compound, theory, remark, density [g/cm³]
amorphous Ni86Mg6Ba4B4 oxynitride with 7% N, ML-r2SCAN+rVV10, a learned potential made the glass, 5.4
amorphous In61La27Ga12 oxide, ML-r2SCAN+rVV10, a learned potential made the glass, 6.5
a-Ge0.57Si0.21Sb0.12Se0.1, ML-r2SCAN+rVV10, a learned potential made the glass, 4.9
a-Al0.4Hf0.3Zr0.3O1.8, ML-r2SCAN+rVV10, a learned potential made the glass, 6.1
amorphous hafnium aluminum yttrium oxynitride (Hf0.56Al0.3Y0.14O1.317N0.309), ML-r2SCAN+rVV10, a learned potential made the glass, 7.5
a-Te0.71Si0.22Sn0.07, ML-r2SCAN+rVV10, a learned potential made the glass, 4.9
a-Ga0.35S0.35Se0.3, ML-r2SCAN+rVV10, a learned potential made the glass, 3.9
a-S0.52Sb0.19Se0.18Ge0.11, ML-r2SCAN+rVV10, a learned potential made the glass, 3.7
a-Sn0.55Hf0.28Ge0.12W0.05O2.05, ML-r2SCAN+rVV10, a learned potential made the glass, 7.1
amorphous lanthanum boron oxynitride (La0.91B0.09O0.947N0.368), ML-r2SCAN+rVV10, a learned potential made the glass, 6.0
amorphous W47B44Ta9, ML-DFT-r2SCAN, a learned potential made the glass, 15.1
a-Te0.34Se0.3Ge0.25In0.11, ML-r2SCAN+rVV10, a learned potential made the glass, 5.2